- β-Ga₂O₃(100) with a Pd₂As overlayer: ML-r2SCAN with HSE06 band edges (remark: this method failed a lab check) electron injection barrier 0.9 eV
- orthorhombic Sr₃AlAs₃(100) surface in Pnma, orthorhombic: ML-RPBE C adsorption energy (RPBE) 4.1 eV